A fitted model's guesses for real and hypothetical materials (not simulated directly).

Au8Ga2Mg3Ni2Sn4 (Imm2) by ML-HSE06 → estimated bandgap 0.00 eV